Machine-learning estimates, not calculations

monoclinic ZrO2 (space group P21/c), Ca on Zr's site next to Mg on Zr's site; estimated HSE06; reaction energy gain for Ca_Zr(0) + Mg_Zr(0) → Ca_Zr–Mg_Zr(0) 0.97 eV
α-Al2O3, Si on the O sublattice next to the La-on-Al substitution; ML-estimated HSE06; binding energy (Fermi level at the valence band's top) 1.01 eV
zinc-blende GaAs, interstitial Li beside Hf substituting for Ga; ML-estimated HSE06; binding energy (positive if they attract) (Hf_Ga(+1) + Li_i(+1) → Hf_Ga–Li_i(+2)) -0.26 eV
ferroelectric orthorhombic HfO2, interstitial iron paired with a nitrogen atom at an interstitial site; estimated HSE06; reaction energy gain for Fe_i(+1) + N_i(-1) → Fe_i–N_i(0) 0.69 eV
diamond, Be on C's site next to Ga on C's site; surrogate HSE06; energy gain upon Be_C(-1) + Ga_C(-1) → Be_C–Ga_C(-2) 0.01 eV
zinc-blende InP, complex of substitutional Be on the In sublattice and an extra, interstitial Mn atom; ML-HSE06; equilibrium binding energy at the valence band's top 1.04 eV
β-Si3N4, first-neighbour pair formed by Y at a site normally held by Si and Y substituting for Si; ML-HSE06; binding energy evaluated at mid-gap -0.59 eV
α-quartz SiO2, As-on-Si substitution paired with I occupying one O site at nearest-neighbour distance; estimated HSE06; binding energy of the pair in charge state +2 -0.59 eV
rhombohedral LaAlO3, Ag_La-F_O complex; surrogate HSE06; charge-neutral pair binding energy 5.08 eV
zinc-blende GaP (space group F-43m), substitutional carbon on the gallium sublattice paired with a V_P vacancy; surrogate HSE06; E_B (neutral) 2.05 eV
cubic Y2O3 (space group Ia-3), Hf_Y-S_O pair; ML-predicted HSE06; defect-pair binding energy for Hf_Y(0) + S_O(0) → Hf_Y–S_O(0) 0.56 eV
wurtzite GaN (space group P63mc), P on N's site next to interstitial Na; estimated HSE06; binding energy (positive if they attract) (P_N(0) + Na_i(+1) → P_N–Na_i(+1)) 0.22 eV
bixbyite In2O3 (space group Ia-3), nearest-neighbor pair of an Y_In substitution and an oxygen atom occupying an indium site; ML-estimated HSE06; binding energy evaluated at the conduction band's bottom 0.68 eV
rutile TiO2 (space group P42/mnm), interstitial Fe as a nearest neighbour of Sn on the Ti sublattice; estimated HSE06; binding energy with pair and constituents neutral -0.02 eV
tungstenite (WS2) (space group P63/mmc), Sc_W substitutional defect as a nearest neighbour of the N_S substitutional defect; ML-predicted HSE06; binding energy (Fermi level at mid-gap) -0.28 eV
InGaZnO4 (space group P2/m), W occupying one In site as a nearest neighbour of a single F atom replacing O, an ordered alloy; ML-HSE06; equilibrium binding energy at the valence band's top -0.91 eV
In0.5Ga0.5As, with In and Ga in alternate (001) planes (the real alloy is mostly random), 1NN complex of Sc substituting for In with Ti at a site normally held by In; ML-predicted HSE06; stabilization energy of the pair in Sc_In(0) + Ti_In(+1) → Sc_In–Ti_In(+1) -0.02 eV
diamond cubic Si (space group Fd-3m), complex of a hydrogen atom at an interstitial site and an extra, interstitial manganese atom; ML-HSE06; complex binding energy, H_i(-1) + Mn_i(+1) → H_i–Mn_i(0) 1.9 eV
wurtzite AlN, one Li atom in place of a host Al atom with one Mn atom in place of a host Al atom as its nearest neighbour; ML-HSE06; neutral complex dissociation energy 1.6 eV
zinc-blende ZnS, first-neighbour pair formed by As substituting for S and substitutional F on the S site; ML-predicted HSE06; binding energy (positive if they attract) (As_S(-1) + F_S(-1) → As_S–F_S(-2)) 0.07 eV
c-BN, beryllium replacing a boron atom paired with interstitial fluorine; surrogate HSE06; binding energy (positive if they attract) (Fermi level at the conduction band's bottom) -0.48 eV
alpha-SnO (space group P4/nmm), C_O substitution paired with a H atom at an interstitial site; surrogate HSE06; binding energy at E_F = mid-gap 0.61 eV
bulk 2H-MoS2, Nb occupying one Mo site as a nearest neighbour of the F_i defect; ML-predicted HSE06; binding energy associated with Nb_Mo(-1) + F_i(-1) → Nb_Mo–F_i(-2) -0.34 eV
wurtzite ZnO (space group P63mc), copper replacing a zinc atom beside arsenic replacing an oxygen atom; ML-estimated HSE06; binding energy (positive if they attract) (Fermi level at the conduction band's bottom) 0.68 eV
β-Ga2O3, nearest-neighbour pair of C occupying one Ga site and the Cl-on-O substitution; surrogate HSE06; pair binding energy (C_Ga(+2) + Cl_O(+1) → C_Ga–Cl_O(+3)) 0.05 eV
diamond-cubic Ge (space group Fd-3m), Si_Ge-Zn_Ge pair; ML-estimated HSE06; binding energy (Fermi level at the valence band's top) -0.05 eV
zinc-blende AlAs, substitutional Mg on the Al site with a vacancy left by a missing As atom as its nearest neighbour; ML-HSE06; binding energy for all-neutral constituents 2.49 eV
4H-SiC, complex of Cl in place of one C atom and Mo on the C site; ML-predicted HSE06; binding energy (positive if they attract) (Fermi level at the valence band's top) -1.92 eV
fluorite CaF2, interstitial F next to interstitial K; ML-predicted HSE06; fixed-charge binding energy for F_i(0) + K_i(+1) → F_i–K_i(+1) 0.21 eV
ZrSiO4 (space group I41/amd), N at an interstitial site and one Nb atom in place of a host Zr atom side by side; estimated HSE06; complex binding energy with E_F at the valence band's top -0.88 eV
quartz-type GeO2, complex of C occupying one O site and the Hf-on-Ge substitution at nearest-neighbour separation; ML-HSE06; energy released by the reaction C_O(+3) + Hf_Ge(0) → C_O–Hf_Ge(+3) 0.88 eV
antiferrodistortive SrTiO3, one In atom in place of a host Sr atom adjacent to an extra C atom between lattice sites; ML-estimated HSE06; binding energy (positive if they attract) (In_Sr(+1) + C_i(-1) → In_Sr–C_i(0)) 0.74 eV